{"formula": "Fm-3m ScS(100) on I41/a CaWO4(112)", "xc": "ML-r²SCAN+rVV10", "remark": "this method failed a lab check", "work of separation [J/m²]": 0.92}
{"formula": "Sr0.5Pb0.5Hf0.5Sn0.5O3/KTa0.75Nb0.25O3 on KNbO3(001)", "xc": "an ML model of a dielectric-dependent hybrid+SOC", "remark": "this method failed a lab check", "hole barrier from the first layer into the second [eV]": 0.75}